Within ML-DFT-r2SCAN, SnAuCu (#148) is found to have a resistivity times mean free path of 13.1 ×10⁻¹⁶ Ω m².
InRh2Ca8 (#12) was studied in ML-DFT-r2SCAN, where its resistivity times mean free path equals 30.8 ×10⁻¹⁶ Ω m².
Within ML-r2SCAN+rVV10, BaHfPdIn (R3m) is found to have a resistivity times mean free path of 22.6 ×10⁻¹⁶ Ω m².
Y12Au6Zn (Im-3) was studied in ML-DFT-r2SCAN, where its resistivity times mean free path equals 41.7 ×10⁻¹⁶ Ω m².